ML estimates for materials that may not exist (not simulated directly):

Compound	Functional	Remark	Work of separation [J/m²]
tetragonal SnO2(100) covered by body-centered cubic V(100)	ML-r²SCAN+rVV10	this method failed a lab check	4.76
monoclinic V2O5(001) covered by cubic Sr3SnO(110)	ML-r²SCAN+rVV10	this method failed a lab check	2.42
tetragonal AlInAs2(100) [zincblende (110)] covered by AlB2-type ThNi2(0001)	ML-r²SCAN+rVV10	this method failed a lab check	2.42
R-3m Sb(0001) on P21212 Pd7Se4(010)	ML-r²SCAN+rVV10	this method failed a lab check	1.48
tetragonal AlInP2(112) [zincblende (110)] covered by tetragonal Ni3P(110)	ML-r²SCAN+rVV10	this method failed a lab check	1.57
tetragonal Ba4Sb2O(001) covered by orthorhombic NaAlF4(010)	ML-r²SCAN+rVV10	this method failed a lab check	0.39
monoclinic ScAl3N4(010) [wurtzite (11-20)] covered by trigonal La2O2Se(0001)	ML-r²SCAN+rVV10	this method failed a lab check	1.65
Pm-3m YAg(110) on R-3m RbDyS2(0001)	ML-r²SCAN+rVV10	this method failed a lab check	0.22
orthorhombic Ir2Si(100) covered by tetragonal MnF2(100)	ML-r²SCAN+rVV10	this method failed a lab check	1.21
Pnma NiGe(101) on Imma BaAg2(011), fit 2	ML-r²SCAN+rVV10	this method failed a lab check	1.73
4H-CdBr2(0001) [4H polytype] covered by tetragonal WO3(001), fit 2	ML-r²SCAN+rVV10	this method failed a lab check	0.13
cubic SrTiO3(100) covered by body-centered cubic Na(110)	ML-r²SCAN+rVV10	this method failed a lab check	1.28